Surrogate-model predictions

Compound & Theory & Remark & W_sep [J m-2] \\
\hline
ZrNi3(0001)/InGaSb2(001) [zincblende (100)] junction & ML-estimated r2SCAN+rVV10 & this method failed a lab check: work of separation & 2.45 \\
Pm-3m MgAu(111) on Fm-3m SrF2(111) & ML-estimated r2SCAN+rVV10 & this method failed a lab check: work of separation & 0.61 \\
Ba(110)/Ta-terminated Ta2AlC(0001) interface & ML-estimated r2SCAN+rVV10 & this method has passed no lab check, and failed one on pairs that react & 1.93 \\
fcc Co(100)/W5Si3(100) junction & ML-estimated r2SCAN+rVV10 & - & 3.18 \\
Cmc21 SrBi2Ta2O9(100) on Fm-3m CeO2(110) & ML-estimated r2SCAN+rVV10 & - & 1.38 \\
Os(0001)/MoB(112) interface & ML-estimated r2SCAN+rVV10 & this method has passed no lab check, and failed one on pairs that react & 5.32 \\
Fm-3m ScSe(100) on P21/m Y2S3(10-1) & ML-estimated r2SCAN+rVV10 & this method failed a lab check: work of separation & 0.73 \\
ferroelectric orthorhombic ZrO2(100)/Cu2ZnGeS4(001) junction & ML-estimated r2SCAN+rVV10 & - & 0.98 \\